A fitted model's guesses

According to ML-r2SCAN, cobalt-palladium-phosphorus glass (59 at.% Co, 12 at.% Pd and 29 at.% P) (remark: a learned potential made the glass; the modulus is about 15% above a fully relaxed glass's) has a Young's modulus of 151 GPa. At the ML-r²SCAN+rVV10 level, amorphous Si-P-Al-O (cation ratio Si:P:Al = 72:24:4) (remark: a learned potential made the glass) shows a Young's modulus of 62 GPa. At the ML-r²SCAN+rVV10 level, amorphous Nb-Ti-Ta-O (cation ratio Nb:Ti:Ta = 47:34:19) (remark: a learned potential made the glass) shows a Young's modulus of 86 GPa. According to ML-r²SCAN+rVV10, amorphous Si68Te20B12 oxide (remark: a learned potential made the glass) has a Young's modulus of 52 GPa. According to ML-r²SCAN+rVV10, amorphous Ta-P-Si-O (cation ratio Ta:P:Si = 73:21:6) (remark: a learned potential made the glass) has a Young's modulus of 79 GPa. At the ML-r²SCAN+rVV10 level, amorphous Bi-Si-O (cation ratio Bi:Si = 70:30) (remark: a learned potential made the glass) shows a Young's modulus of 52 GPa. According to ML-r²SCAN+rVV10, amorphous Y91Al9 oxynitride with 6% N (remark: a learned potential made the glass) has a Young's modulus of 111 GPa. According to ML-r2SCAN, amorphous Fe84P10Co6 (remark: a learned potential made the glass; the modulus is about 15% above a fully relaxed glass's) has a Young's modulus of 147 GPa. At the ML-r²SCAN+rVV10 level, amorphous Ge-doped Ta₂O₅ (23 cation % Ge) (remark: a learned potential made the glass) shows a Young's modulus of 86 GPa. According to ML-r²SCAN+rVV10, amorphous As36Ge13Sr51 (remark: a learned potential made the glass) has a Young's modulus of 36 GPa. At the ML-r²SCAN+rVV10 level, amorphous germanium-phosphorus-sulfur (15 at.% Ge, 36 at.% P and 49 at.% S) (remark: a learned potential made the glass) shows a Young's modulus of 19 GPa. According to ML-r²SCAN+rVV10, amorphous La-Ba-O (cation ratio La:Ba = 52:48) (remark: a learned potential made the glass) has a Young's modulus of 49 GPa.